Machine-learning estimates for possibly hypothetical materials (not first-principles results).

Task: estimate the ML-r2SCAN result for monoclinic Ge₇ZrO₁₆ in No. 8.
Answer: average LO phonon energy 71 meV

Q: What does ML-r²SCAN+rVV10 and r²SCAN give for monoclinic Cu₂Ba₃Rb₂Sb₂S₁₀ in No. 12?
A: The average LO phonon energy is 21 meV.

Task: estimate the ML-r2SCAN result for monoclinic Zn₂Ge₂SbAs₃ in No. 5.
Answer: average LO phonon energy 30 meV

Q: What does ML-r2SCAN give for monoclinic Sr₈CSi₂O₁₄ in No. 5?
A: The average LO phonon energy is 45 meV.

Task: estimate the ML-r2SCAN result for CdMg3O4 in P21212.
Answer: average LO phonon energy 74 meV

Task: estimate the ML-r2SCAN result for SrZnSb2O7 in P21/c.
Answer: average LO phonon energy 59 meV

Q: What does ML-r2SCAN give for triclinic SnSm₂S₅ in No. 2?
A: The average LO phonon energy is 31 meV.

Q: What does ML-r2SCAN give for triclinic La₅CaF₁₇ in No. 1?
A: The average LO phonon energy is 48 meV.

Q: What does ML-r2SCAN give for monoclinic SrP₃ in No. 12?
A: The average LO phonon energy is 21 meV.

Q: What does ML-r2SCAN give for orthorhombic Zr₃MgCa₂Se₉ in No. 62?
A: The average LO phonon energy is 27 meV.

Task: estimate the ML-r²SCAN+rVV10 and r²SCAN result for orthorhombic NaRb₂SbS₄ in No. 70.
Answer: average LO phonon energy 20 meV

Q: What does ML-r2SCAN give for tetragonal AlCu₂BSe₄ in No. 82?
A: The average LO phonon energy is 43 meV.

Task: estimate the ML-r²SCAN+rVV10 and r²SCAN result for orthorhombic AlO₄N in No. 61.
Answer: average LO phonon energy 80 meV

Q: What does ML-r2SCAN give for monoclinic UMg₂Ag₂O₆ in No. 12?
A: The average LO phonon energy is 61 meV.

Task: estimate the ML-r²SCAN+rVV10 and r²SCAN result for trigonal LaSr₃P₃ in No. 150.
Answer: average LO phonon energy 30 meV

Task: estimate the ML-r2SCAN result for ferroelectric monopotassium phosphate.
Answer: average LO phonon energy 66 meV

Task: estimate the ML-r²SCAN+U result for monoclinic MnCo₃MgO₈ in No. 5.
Answer: average LO phonon energy 69 meV

Task: estimate the ML-r2SCAN result for triclinic Ga₂ZnSe₃S in No. 1.
Answer: average LO phonon energy 32 meV

Task: estimate the ML-r²SCAN+rVV10 and r²SCAN result for BaCa4Se5 in R-3m.
Answer: average LO phonon energy 30 meV

Q: What does ML-r2SCAN give for monoclinic Zn₃MgSb₄Br₄O₈ in No. 11?
A: The average LO phonon energy is 35 meV.

Q: What does ML-r2SCAN give for hexagonal CdZnSr₂As₂O in No. 194?
A: The average LO phonon energy is 30 meV.

Q: What does ML-r²SCAN+rVV10 and r²SCAN give for orthorhombic Ga₂TeS₂ in No. 55?
A: The average LO phonon energy is 31 meV.

Q: What does ML-r2SCAN give for cubic AlPtTa in No. 216?
A: The average LO phonon energy is 32 meV.

Q: What does ML-r2SCAN give for rhombohedral Ca₄TeSe₃ in No. 160?
A: The average LO phonon energy is 32 meV.